Output of a DFT surrogate for possibly hypothetical materials (not calculations):

Calculations on NaBa7Fe2Ti3Nb3O24 in R3m, no. 160 with ML-r2SCAN+U yield a mean electron effective mass of 2.5 electron masses.
Calculations on Cr2(PO4)Br in P21/c, no. 14 with ML-r2SCAN+U yield a mean electron effective mass of 16 electron masses.
With ML-r2SCAN+rVV10, we obtain for K2ZnBr3Cl in P21/m, no. 11 a mean electron effective mass of 0.4 electron masses.
Calculations on CaSc2Br6 in C2/m with ML-r2SCAN+rVV10 yield a mean electron effective mass of 2.4 electron masses.
With ML-r2SCAN+rVV10, we obtain for C11H13N3O9Be in P-1, no. 2 a mean electron effective mass of 6 electron masses.
Calculations on Zn5V(PO4)6 in R3 with ML-r2SCAN+U yield a mean electron effective mass of 17 electron masses.
With ML-r2SCAN, we obtain for K2CdAu4S4 in Ibam, no. 72 a mean electron effective mass of 0.5 electron masses.
With ML-r2SCAN+rVV10, we obtain for CuMn3Te4 in Pmn21, no. 31 a mean electron effective mass of 2.1 electron masses.
With ML-r2SCAN, we obtain for NiPb2IF5 in P4/nmm, no. 129 a mean electron effective mass of 1.0 electron masses.
With ML-r2SCAN, we obtain for Na5V2N5 in P-1 a mean electron effective mass of 1.8 electron masses.
Calculations on LiV4O10 in P1, no. 1 with ML-r2SCAN+U yield a mean electron effective mass of 5 electron masses.
With ML-r2SCAN+rVV10, we obtain for BiSbSe4 in P1, no. 1 a mean electron effective mass of 0.4 electron masses.
With ML-r2SCAN+rVV10, we obtain for C2H6Cl4STe in P21/c a mean electron effective mass of 1.2 electron masses.
With ML-r2SCAN, we obtain for ordered Sr0.75Ca0.25O in Cmmm, no. 65 a mean electron effective mass of 0.5 electron masses.
With ML-r2SCAN+rVV10, we obtain for C4H12BKO12Sr in P1, no. 1 a mean electron effective mass of 7 electron masses.
With ML-r2SCAN+rVV10, we obtain for Cs3LiPa2Se6 in C2/m, no. 12 a mean electron effective mass of 13 electron masses.
With ML-r2SCAN, we obtain for Sr6N3ICl2 in P-3m1, no. 164 a mean electron effective mass of 0.5 electron masses.
Calculations on VZrO5 in Cm, no. 8 with ML-r2SCAN+U+rVV10 yield a mean electron effective mass of 4 electron masses.
Calculations on Mg5SbTe2P in R-3m, no. 166 with ML-r2SCAN+rVV10 yield a mean electron effective mass of 0.3 electron masses.
Calculations on Ag2AsPO4 in P-3, no. 147 with ML-r2SCAN+rVV10 yield a mean electron effective mass of 0.8 electron masses.
Calculations on Li6Tb9Si6C4Se24I5 in R-3m, no. 166 with ML-r2SCAN yield a mean electron effective mass of 1.2 electron masses.
With ML-r2SCAN+rVV10, we obtain for NaSr6Ge2Sb2As in P1, no. 1 a mean electron effective mass of 0.7 electron masses.
Calculations on Zr2WO4(AsO4)2 in Pbcn with ML-r2SCAN yield a mean electron effective mass of 3 electron masses.
With ML-r2SCAN, we obtain for BaLa2BeSe5 in I4/mcm, no. 140 a mean electron effective mass of 0.6 electron masses.
With ML-r2SCAN+rVV10, we obtain for Li2V4O11 in C2/m, no. 12 a mean electron effective mass of 1.9 electron masses.
With ML-r2SCAN+rVV10, we obtain for Na2PdSnSe4 in I4/mcm, no. 140 a mean electron effective mass of 0.5 electron masses.
Calculations on Ba2TiO4 in I4/mmm with ML-r2SCAN yield a mean electron effective mass of 0.7 electron masses.
With ML-r2SCAN, we obtain for RbLi(NO3)2 in P212121, no. 19 a mean electron effective mass of 8 electron masses.
With ML-r2SCAN+rVV10, we obtain for Pb4Te3S in R-3m a mean electron effective mass of 0.18 electron masses.
Calculations on RbLaMo2O8 in P21/c, no. 14 with ML-r2SCAN yield a mean electron effective mass of 7 electron masses.
Calculations on BaPb2GeSe3 in C2/m, no. 12 with ML-r2SCAN+rVV10 yield a mean electron effective mass of 0.3 electron masses.
With ML-r2SCAN, we obtain for LaTcO4Cl in C2/m, no. 12 a mean electron effective mass of 4 electron masses.